Estimated by a model fitted to DFT

[ML-predicted r²SCAN+rVV10] P4/mcc TaTe4(100) on I-43d Cu15Si4(100): work of separation = 1.15 J/m²